ReRuAl4 in P-6m2, (21-30) surface; ML-r2SCAN meta-GGA; surface energy 1.89 J/m²
ScCuMn in Imma, (010) face; ML-r2SCAN meta-GGA; surface energy 1.67 J/m²
BICl2 in C2/m, (31-2) surface; ML-r²SCAN+rVV10; surface energy 0.10 J/m²
Hf9V8Si3O36 in F222, (315) face; ML-r²SCAN+U; surface energy 1.55 J/m²
Nb3B2 in P4/mbm, (201) face; ML-r2SCAN meta-GGA; surface energy 3.09 J/m²
Tm3MgRh4 in R-3m, (13-41) face; ML-r²SCAN+rVV10; surface energy 2.00 J/m²
Zr2Nb4CN in R-3m, (02-21) face; ML-r2SCAN meta-GGA; surface energy 2.33 J/m²
IrSi15C16 in P-42m, (001) face; ML-r2SCAN meta-GGA; surface energy 2.80 J/m²
Hf2V3Fe in R-3m, (01-12) face; ML-r2SCAN meta-GGA; surface energy 2.54 J/m²
NaBiSe2 in Fd-3m, (110) face; ML-r²SCAN+rVV10; surface energy 0.52 J/m²
Y3LuO6 in Ia-3, (111) face; ML-r2SCAN meta-GGA; surface energy 1.08 J/m²
HfVIr in Cmcm, (110) face; ML-r2SCAN meta-GGA; surface energy 2.69 J/m²
In24Fe2Cu3Tc6Ni4 in P4/mmm, (111) face; ML-r2SCAN meta-GGA; surface energy 1.08 J/m²
ruthenium monosilicide in C2/m, (100) face; ML-r2SCAN meta-GGA; surface energy 1.85 J/m²
KTlIn2Se4 in I422, (213) face; ML-r²SCAN+rVV10; surface energy 0.43 J/m²
niobium dioxide chloride in P4/n, (120) face; ML-r2SCAN meta-GGA; surface energy 0.23 J/m²